Neural-network predictions (not calculations)

[ML-DFT (r2SCAN)] Y₂TePd₄Pt₈Au₂ in P6₃22, no. 182: resistivity ρ at 300 K = 34 μΩ cm
[ML-DFT (r2SCAN)] Mn₃Ge in Pm3̄m, no. 221: resistivity ρ at 300 K = 38 μΩ cm